# Predictions of a model fitted to DFT (not first-principles results)

We ran ML-hybrid DFT (HSE06) on the monoclinic C6H12Br2O6P2Th2(11-1) surface in P21/c, #14 (from the bulk band edges) and found that its ionization energy is 7.53 eV.

We ran ML-hybrid DFT (HSE06) on the monoclinic Sr4Nb2O9(001) surface in P21, #4 (from the bulk band edges) and found that its ionization energy is 4.85 eV.

When the monoclinic Cd2InGa7Sb8Se2(100) surface in P21, #4 (from the bulk band edges) is calculated with ML-DFT (r2SCAN), the ionization energy is 4.74 eV.

We ran ML-DFT (r2SCAN) on the monoclinic SrSiO3(11-1) surface in P21/c, #14 (from the bulk band edges) and found that its ionization energy is 6.13 eV.

When the (031) surface of NaNb3O8 in Ibam (from the bulk band edges) is calculated with ML-hybrid DFT (HSE06), the ionization energy is 8.31 eV.

When the tetragonal Ba4BeS5(112) surface in I-4, #82 (from the bulk band edges) is calculated with ML-DFT (r2SCAN), the ionization energy is 4.25 eV.

When the monoclinic La3ScN4(110) surface in P2/c, #13 (from the bulk band edges) is calculated with ML-DFT (r2SCAN), the ionization energy is 2.54 eV.

We ran ML-hybrid DFT (HSE06) on the monoclinic Sm2O3(100) surface (from the bulk band edges) (remark: 4f levels left out) and found that its ionization energy is 6.19 eV.